Compound & Symmetry & Method & Remark & Result \\
\hline
Zn$_2$SnO$_4$(001) (Imma) [spinel (100)] covered by AgCl(110) (Fm$\bar{3}$m) & - & ML-r2SCAN+rVV10 with HSE06 band edges & - & valence offset (film less substrate) 0.92 eV \\
K$_2$In$_2$As$_3$(310) & No. 12 & ML-r²SCAN & - & ionization potential 3.55 eV \\
Ge2TeO6 & P31m & ML-r²SCAN & - & mean linear thermal expansion at 300 K 6.6 ppm/K \\
Sr$_{23.4}$Hf$_{20.8}$O$_{37.4}$N$_{18.4}$ glass & - & ML-r2SCAN with HSE06's shift & a learned potential made the glass; this method failed a lab check & estimated Tauc gap 3.39 eV \\
Co$_3$Al–a-ZrO$_2$ interface & - & ML-r²SCAN & a learned potential made the glass & unrelaxed work of separation 2.15 J/m² \\
Pb3Te2Br2 & C2/m & ML-r2SCAN+rVV10 & - & hole mass 0.35 m_e \\
amorphous Hf78In22 oxide & - & ML-r²SCAN & a learned potential made the glass & static dielectric constant 18.6 \\
KTl$_2$VSe$_4$(31$\bar{1}$) & No. 121 & ML-RPBE & - & adsorption energy of O by RPBE 1.49 eV \\